Calculated results with some random noise added

{"formula": "HfZrO4", "sg": "Pc", "case": "La on Zr's site next to Y on Zr's site, an ordered alloy", "xc": "approximate HSE06", "remark": "the host may rearrange around La_Zr–Y_Zr(+2); the host may rearrange around La_Zr–Y_Zr(+1)", "E(+/2+) - E_VBM [eV]": 0.41}
{"formula": "corundum (aluminum(III) oxide)", "case": "defect pair of substitutional gallium on the aluminum site and copper in an interstitial position", "xc": "approximate HSE06", "pairing energy for Fermi energy at the valence band edge (> 0 is attractive) [eV]": -0.11}
{"formula": "baddeleyite-type hafnium(IV) oxide", "case": "defect pair of substitutional lutetium on the hafnium site and lithium in an interstitial position", "xc": "approximate HSE06", "pairing energy for neutral pair from neutral constituents (> 0 is attractive) [eV]": 5.39}
{"formula": "4H-carborundum", "case": "defect pair of substitutional phosphorus on the carbon site and oxygen in an interstitial position", "xc": "approximate HSE06", "remark": "P_C–O_i(+1) is lower with its parts further apart", "pairing energy for P(C)[+] + O(i)[0] -> (P(C)-O(i))[+] (> 0 is attractive) [eV]": -0.38}
{"formula": "α-gallium mononitride", "case": "defect pair of substitutional carbon on the nitrogen site and a vacancy on the nitrogen sublattice", "xc": "approximate HSE06", "pairing energy for C(N)[-] + V(N)[+] -> (C(N)-V(N))[0] (> 0 is attractive) [eV]": 1.06}
{"formula": "β-gallium sesquioxide", "sg": "C2/m, no. 12", "case": "palladium hopping between interstitial positions, q = +2", "xc": "approximate r2SCAN", "E_m along [0 1 0] [eV]": 0.97}
{"formula": "WC-type tantalum(III) nitride", "sg": "P-6m2, no. 187", "case": "diffusion of the In(Ta)-V(Ta) complex", "xc": "approximate r2SCAN", "migration barrier within the (0 0 1) plane [eV]": 4.31}
{"formula": "diamond cubic Si", "sg": "Fd-3m", "case": "Au on Si's site next to Bi on Si's site", "xc": "approximate HSE06", "pairing energy for Au(Si)[0] + Bi(Si)[+] -> (Au(Si)-Bi(Si))[+] (> 0 is attractive) [eV]": -0.03}